A fitted model's guesses.

Crystal; Symmetry; Method; Imaginary part of the interband dielectric function at 0.5 eV
Zn₃MgBa; P6₃/mmc; ML-r2SCAN; 75
CrYSi₂; Cmcm; ML-r2SCAN; 35.0
Zn₃CuP; P4/nmm; ML-r2SCAN; 19.2
Sc₄LaAs₅; C2/m; ML-r2SCAN+rVV10; 1.95
ScFPdIn; R3m; ML-r2SCAN+rVV10; 16.6
Sn₂Pt₅La; Immm; ML-r2SCAN; 65
AlMg₃Sc₂; Cmmm; ML-r2SCAN; 51
Ga₂LaCa; Amm2; ML-r2SCAN; 29.5
CaMgAuSn2; I-4m2; ML-r2SCAN; 7.9
AuSn₈CuCo₆Ca₄; P-4m2; ML-r2SCAN; 64
Ga₃Al₂Zn₈; Cmce; ML-r2SCAN; 173
BaCaGe2Pd2; Imm2; ML-r2SCAN; 31.7
Al₂NbTi₂; P-1; ML-r2SCAN; 74
CuIrCa₂P; P4/mmm; ML-r2SCAN+rVV10; 11.1
TaFe₃Th₂N₆; C2/m; ML-r2SCAN; 21.8
BGeCuAl; F-43m; ML-r2SCAN; 27.3
Au6In2Ga; P-3m1; ML-r2SCAN; 84
AgSi₅; Cmmm; ML-r2SCAN; 16.3
Zr₂Y₄C₃N₃; P4/mmm; ML-r2SCAN; 16.3
Hf₂GeSbPt₄; I4cm; ML-r2SCAN; 29.2
MoIrLa; Fddd; ML-r2SCAN; 70
La2Pd3Sn3; Pmmm; ML-r2SCAN; 67
ZrAu2Ir6; C2/m; ML-r2SCAN; 135
RhGa₄In₃Sr₂; P-4m2; ML-r2SCAN; 66